Within ML-DFT (r2SCAN), Nb3V4Fe10Ni2Ag (space group R3m) is found to have a C11 of 269 GPa.
Within ML-r²SCAN+rVV10 and r²SCAN, Ga2B2SbAsP2 (space group P-4m2, tetragonal) is found to have a C11 of 218 GPa.
Hf6Sc2N (space group Fm-3m) was studied in ML-DFT (r2SCAN), where its C11 equals 151 GPa.
SnGa2CaP4 (space group I-42m, tetragonal) was studied in ML-r²SCAN+rVV10, where its C11 equals 97 GPa.